LaRu2/InGaAs2(001) by ML-DFT (r2SCAN) -> interfacial energy -1.6 J m-2